Output of a DFT surrogate for possibly hypothetical materials.

When the Cu₃ZnFe₈O₁₆ (112) surface (space group P1, triclinic) (from the bulk band edges) is calculated with ML-r2SCAN+U, the ionization potential is 6.0 eV.
When the (013) surface of CdMnOSe (space group Pnma) (from the bulk band edges) is calculated with ML-HSE06, the ionization potential is 5.9 eV.
When the (0001) surface of ZnGe3O7 (space group R-3) (from the bulk band edges) is calculated with ML-r2SCAN+U, the ionization potential is 7.3 eV.
When the Ca₂Zr₃O₈ (311̄) surface (space group C2/m, monoclinic) (from the bulk band edges) is calculated with ML-r²SCAN, the ionization potential is 6.8 eV.
We ran ML-r²SCAN on a (001) slab of potassium copper trifluoride (KCuF₃) (space group P2₁/c, monoclinic) (from the bulk band edges) and found that its ionization potential is 5.6 eV.
When the orthorhombic neodymium orthoborate (101) surface (from the bulk band edges) is calculated with ML-r²SCAN (remark: 4f levels left out), the ionization potential is 5.9 eV.
We ran ML-r²SCAN on the Sm₂(GeN₂)₃ (110) surface (space group C2/m, monoclinic) (from the bulk band edges) (remark: 4f levels left out) and found that its ionization potential is 4.7 eV.
When the thenardite-type cadmium orthosilicate (111) surface (from the bulk band edges) is calculated with ML-HSE06, the ionization potential is 6.2 eV.
When the Ge(OH)₂ (001) surface (space group Pnma, orthorhombic) (from the bulk band edges) is calculated with ML-HSE06, the ionization potential is 6.1 eV.
We ran ML-r²SCAN on the Al₂SnSe (102) surface (space group I4̄2d, tetragonal) (from the bulk band edges) and found that its ionization potential is 5.0 eV.
We ran ML-r2SCAN+rVV10 on the (311) surface of LiTl3Th2Te6 (space group C2/m) (from the bulk band edges) and found that its ionization potential is 4.6 eV.
We ran ML-r²SCAN on the C₇H₈CdN₄O₅S (001) surface (space group P2₁, monoclinic) (from the bulk band edges) and found that its ionization potential is 6.9 eV.
We ran ML-r²SCAN on the CuAuF₅ (011) surface (space group P1̄, triclinic) (from the bulk band edges) and found that its ionization potential is 8.0 eV.
We ran ML-r²SCAN on the InCoO₄ (001) surface (space group P2₁/c, monoclinic) (from the bulk band edges) and found that its ionization potential is 6.8 eV.
We ran ML-HSE06 on the Ca₇NbSi₂N₉ (012) surface (space group P2₁/m, monoclinic) (from the bulk band edges) and found that its ionization potential is 3.5 eV.
When the ZnThN₂ (100) surface (space group I4₁/amd, tetragonal) (from the bulk band edges) is calculated with ML-HSE06, the ionization potential is 3.9 eV.